crystal & symmetry & theory & m_e* [mₑ] \\
\hline
Li5CrO4 & P2/m & ML-DFT-r2SCAN & 6 \\
Ca8Zr4CuN11 (calcium zirconium copper nitride) & P63/mcm & ML-DFT-r2SCAN & 0.6 \\